Crystal; Symmetry; Method; Formation energy [eV per atom]
Ca2YAgS4; P2/m; ML-r²SCAN; -1.98